S3 Te1 Zn4 (P-43m) | ML-DFT (r2SCAN) | estimated bandgap energy 1.84 eV
Ca2GeB2O7 (P-421m), (100) surface, from the bulk band edges | ML-hybrid DFT (HSE06) | valence band maximum below the vacuum level 7.27 eV
amorphous Sr-Mg-Te-O (cation ratio Sr:Mg:Te = 56:37:7) | ML-r2SCAN with HSE06's shift (remark: a learned potential made the glass; this method failed a lab check) | estimated band gap energy by the Tauc method 3.82 eV
C2 Nb1 Sn2 Zr3 (P3m1) | ML-DFT (r2SCAN) | compression modulus 144 GPa
amorphous silicon-antimony-sulfur (22 at.% Si, 14 at.% Sb and 64 at.% S) | ML-r2SCAN+D3 (remark: a learned potential made the glass) | estimated band gap excluding tail states 2.46 eV
CoAl(110) on Ta-ended TaN(0001) (tungsten carbide structure) | ML-r2SCAN+rVV10 (remark: this method failed a lab check) | interfacial work of separation 5.21 J/m²
amorphous B/W-doped SiO2 (12 cation % B and 11 cation % W) | ML-r2SCAN+rVV10 (remark: a learned potential made the glass) | Young modulus 53 GPa
Al1 O3 Sc1 (Pnma), substitutional Mg impurity at the Al site | ML-DD-RSH-CAM (remark: further charges may be stable) | (0/-) acceptor level above the valence band 1.48 eV
Rh, isolated Cu impurity | ML-DFT (r2SCAN) | enthalpy of dissolution of the solute from its elemental form 0.30 eV
Fr2KGdF6 (P-1) | ML-DFT (r2SCAN) (remark: without LO-TO splitting) | highest optical phonon frequency at Γ 437 cm^-1
amorphous Hf-La-Zr-O (cation ratio Hf:La:Zr = 53:30:17) | ML-r2SCAN with HSE06's shift (remark: a learned potential made the glass; this method failed a lab check) | estimated band gap energy by the Tauc method 5.37 eV
Mg2SiO4 (Fd-3m), Mg and Si on each other's sites, charge: 0 | ML-r2SCAN+U | energy cost of swapping two nearby atoms 3.35 eV
Cr2 In1 K1 O8 (R-3) | ML-DFT (r2SCAN) | formation energy per atom -1.92 eV atom⁻¹
PdGa5 contact to Si(110), with As segregated at the interface | ML-r2SCAN with HSE06 band edges (remark: this method failed a lab check) | n-type barrier height 0.51 eV
F6 Hf1 Hg3 Se2 (P21/c) | ML-r2SCAN+rVV10 | valence-band hole effective mass 2.51 m₀
ThTe2 in bilayer form | ML-r2SCAN+rVV10 (remark: this method failed a lab check) | work of adhesion 0.255 J/m²
N2 O1 Zr2 (I4/mmm), O on the N site, Δμ at the growth limit of lowest defect ΔH_f | ML-r2SCAN with HSE06 band edges (remark: further charges may be stable) | formation energy (E_F = E_g/2) -0.55 eV
amorphous antimony-tellurium-selenium (3 at.% Sb, 57 at.% Te and 40 at.% Se) | ML-r2SCAN with HSE06's shift (remark: a learned potential made the glass; this method failed a lab check) | estimated band gap energy by the Tauc method 0.63 eV
B1 Cs1 H4 (P42/nmc) | ML-DFT (r2SCAN) | CBM effective mass 0.74 m₀
Rh2Te3O12 (Pbcn), O vacancy | ML-hybrid DFT (HSE06) (remark: further charges may be stable) | (+/0) donor level above the valence band 0.95 eV
Li3 Mg5 (P63/mcm) | ML-DFT (r2SCAN) | electron-phonon resistivity at 300 K 9.2 micro-ohm cm
amorphous Si-Ta-Sc-O (cation ratio Si:Ta:Sc = 68:27:5) | ML-r2SCAN with HSE06's shift (remark: a learned potential made the glass; this method failed a lab check) | estimated band gap energy by the Tauc method 5.33 eV
Co2 Ge1 O4 (R-3m) | ML-r2SCAN+U and PBEsol+U | ε_s 10.7
Al1 Bi1 O5 Ti1 (Amm2) | ML-hybrid DFT (HSE06) | estimated bandgap energy 3.62 eV